compound  space group  system  theory  VBM depth below vacuum [eV]
AuClFSe  P21/m, no. 11  (101) surface  ML-r²SCAN  6.9